film of TaC (100) on BaMg$_{2}$P$_{2}$ (0001) / ML-r2SCAN+rVV10 with HSE06 band edges (remark: this method failed a lab check) / n-type SBH: 0.36 eV